# Approximate values from a learned model for possibly hypothetical materials

Sr₄RuZrO₈ [Cmmm, #65] | ML-r²SCAN+U | mean-field ordering temperature: 7.9 K
SrMgCo [Pnma, #62] | ML-r2SCAN meta-GGA | imaginary part of the interband dielectric function at 5 eV: 2.61
La2Rh2Al3 [C2/m] | ML-r2SCAN meta-GGA | imaginary part of the interband dielectric function at 2 eV: 16.7
GaCrF₃ [C2/m, #12] | ML-r²SCAN+U+rVV10 | d ln M/d ln V: 0.04
Ba₂Ca₂Au₃ [I2₁3, #199] | ML-r2SCAN meta-GGA | imaginary part of the interband dielectric function at 1 eV: 35.4
AgCdSb [Aem2, #39] | ML-r2SCAN meta-GGA | B: 53 GPa
LaNiAuRh2 [P4/nmm] | ML-r2SCAN meta-GGA | ρ_calc: 11.2 g/cm^3
K₂Ga₄Pb₂O₉ [P4₂/nmc, #137] | ML-r²SCAN+SOC | SOC-induced spin-splitting parameter α (conduction band): 0.0000 eV Å
GaAs₁₋ₓSbₓ (x = 0.4375)/In₀.₆₈₇₅Ga₀.₃₁₂₅As₀.₅P₀.₅, strained to InP (001) | ML-HSE06+SOC | predicted energy gap of In₀.₆₈₇₅Ga₀.₃₁₂₅As₀.₅P₀.₅: 0.96 eV
HgZnSiSe₄ [I-4, #82] | ML-r2SCAN meta-GGA | predicted minimum direct energy gap: 1.69 eV
LuYAl₂O₆ [Pmn2₁, #31], copper interstitial defect (Cuᵢ) | ML-r²SCAN, against HSE06's band edges | depth of the deepest CTL from the closest band edge: 2.12 eV
KNa₄AlTeMoSe₆ [P-1, #2] | ML-r²SCAN and r²SCAN+rVV10 | maximum polar-mode LO frequency ωLO: 412 cm^-1